ML estimates for possibly hypothetical materials (not simulated directly).

Q: What does ML-r2SCAN give for orthorhombic Zr₂Mo₃Si₄ (Pnma)?
A: The least unscreened plasma energy over polarisations is 2.01 eV.

Task: estimate the ML-r2SCAN result for monoclinic MgZn₂Au₂ (C2/m).
Answer: least unscreened plasma energy over polarisations 6.93 eV

Task: estimate the ML-r2SCAN result for rhombohedral YPt₄CuIn₂ (R3̄m).
Answer: least unscreened plasma energy over polarisations 3.85 eV

Task: estimate the ML-r²SCAN+rVV10 result for Sc2Bi (P63/mmc).
Answer: least unscreened plasma energy over polarisations 2.28 eV